# Properties predicted by machine learning for real and hypothetical materials

ordered Ti₀.₅Zr₀.₅C [P6₃/mmc, hexagonal] by ML-HSE06 → estimated E_gap 0.0 eV